Q: What does an ML model of a dielectric-dependent hybrid with spin–orbit coupling give for the interface of SrHfₓTi₁₋ₓO₃ (x = 0.5) with KNbO₃, coherently strained to (001)-oriented LaGaO₃ (remark: this method failed a lab check)?
A: The conduction band offset ΔE_c (positive if lower in SrHf₀.₅Ti₀.₅O₃) is -1.70 eV.

Task: estimate the ML model of a dielectric-dependent hybrid with spin–orbit coupling result for β-Al0.25In0.5Ga1.25O3/β-Al1.5Ga0.5O3 on β-Al1.25Ga0.75O3(−201) (remark: this method failed a lab check).
Answer: conduction band offset ΔE_c (positive if lower in β-Al₀.₂₅In₀.₅Ga₁.₂₅O₃) 1.50 eV

Q: What does an ML model of a dielectric-dependent hybrid with spin–orbit coupling give for BaTiO3/PbHf0.25Ge0.75O3 on PbSnO3(001) (remark: this method failed a lab check)?
A: The conduction band offset ΔE_c (positive if lower in BaTiO₃) is 0.33 eV.

Q: What does an ML model of a dielectric-dependent hybrid with spin–orbit coupling give for the interface of β-AlₓIn₁₋ₓGaO₃ (x = 0.75) with β-AlGaO₃, coherently strained to (−201)-oriented β-Al₀.₂₅Ga₁.₇₅O₃ (remark: this method failed a lab check)?
A: The conduction band offset ΔE_c (positive if lower in β-Al₀.₇₅In₀.₂₅GaO₃) is 0.33 eV.

Q: What does an ML model of a dielectric-dependent hybrid with spin–orbit coupling give for the interface of β-Al₁.₂₅In₀.₅Ga₀.₂₅O₃ with β-Al₁.₂₅In₀.₂₅Ga₀.₅O₃, coherently strained to (010)-oriented β-Ga₂O₃ (remark: this method failed a lab check)?
A: The conduction band offset ΔE_c (positive if lower in β-Al₁.₂₅In₀.₅Ga₀.₂₅O₃) is 0.36 eV.

Task: estimate the ML model of a dielectric-dependent hybrid with spin–orbit coupling result for LaAl0.25Lu0.75O3/KTaO3 on SrHf0.25Ti0.75O3(001) (remark: this method failed a lab check).
Answer: conduction band offset ΔE_c (positive if lower in LaAl₀.₂₅Lu₀.₇₅O₃) -3.16 eV

Task: estimate the ML model of a dielectric-dependent hybrid with spin–orbit coupling result for the interface of SrSnₓGe₁₋ₓO₃ (x = 0.75) with NaSbO₃, coherently strained to (001)-oriented SrTiO₃ (remark: this method failed a lab check).
Answer: conduction band offset ΔE_c (positive if lower in SrSn₀.₇₅Ge₀.₂₅O₃) -1.25 eV

Q: What does an ML model of a dielectric-dependent hybrid with spin–orbit coupling give for CaSnO3/NaNbO3 on SrTiO3(001) (remark: this method failed a lab check)?
A: The conduction band offset ΔE_c (positive if lower in CaSnO₃) is -1.12 eV.

Task: estimate the ML model of a dielectric-dependent hybrid with spin–orbit coupling result for the interface of BaTiO₃ with LaScO₃, coherently strained to (001)-oriented GdScO₃ (remark: this method failed a lab check).
Answer: conduction band offset ΔE_c (positive if lower in BaTiO₃) 2.79 eV

Task: estimate the ML model of a dielectric-dependent hybrid with spin–orbit coupling result for the interface of NaTaₓNb₁₋ₓO₃ (x = 0.75) with SrZrₓHf₁₋ₓO₃ (x = 0.5), coherently strained to (001)-oriented YInO₃ (remark: this method failed a lab check).
Answer: conduction band offset ΔE_c (positive if lower in NaTa₀.₇₅Nb₀.₂₅O₃) 1.98 eV

Task: estimate the ML model of a dielectric-dependent hybrid with spin–orbit coupling result for the interface of LaGaO₃ with BaₓCa₁₋ₓTiO₃ (x = 0.5), coherently strained to (001)-oriented LaAlO₃ (remark: this method failed a lab check).
Answer: conduction band offset ΔE_c (positive if lower in LaGaO₃) -2.06 eV

Task: estimate the ML model of a dielectric-dependent hybrid with spin–orbit coupling result for β-Al1.5Ga0.5O3/β-Sc2O3 on β-Al0.75In0.5Ga0.75O3(010) (remark: this method failed a lab check).
Answer: conduction band offset ΔE_c (positive if lower in β-Al₁.₅Ga₀.₅O₃) -0.10 eV

Q: What does an ML model of a dielectric-dependent hybrid with spin–orbit coupling give for SrZr0.25Sn0.75O3/AgNbO3 on BaTiO3(001) (remark: this method failed a lab check)?
A: The conduction band offset ΔE_c (positive if lower in SrZr₀.₂₅Sn₀.₇₅O₃) is -1.91 eV.

Q: What does an ML model of a dielectric-dependent hybrid with spin–orbit coupling give for the interface of β-(AlₓGa₁₋ₓ)₂O₃ (x = 0.375) with β-AlGaO₃, coherently strained to (001)-oriented β-Al₁.₂₅In₀.₂₅Ga₀.₅O₃ (remark: this method failed a lab check)?
A: The conduction band offset ΔE_c (positive if lower in β-Al₀.₇₅Ga₁.₂₅O₃) is 0.28 eV.

Task: estimate the ML model of a dielectric-dependent hybrid with spin–orbit coupling result for the interface of Ca₀.₅Pb₀.₅Zr₀.₅Hf₀.₅O₃ with LaScO₃, coherently strained to (001)-oriented SrZr₀.₂₅Sn₀.₇₅O₃ (remark: this method failed a lab check).
Answer: conduction band offset ΔE_c (positive if lower in Ca₀.₅Pb₀.₅Zr₀.₅Hf₀.₅O₃) 0.67 eV

Task: estimate the ML model of a dielectric-dependent hybrid with spin–orbit coupling result for the interface of SrTiO₃ with Sr₀.₅Pb₀.₅Hf₀.₂₅Ti₀.₇₅O₃, coherently strained to (001)-oriented KNbO₃ (remark: this method failed a lab check).
Answer: conduction band offset ΔE_c (positive if lower in SrTiO₃) -0.05 eV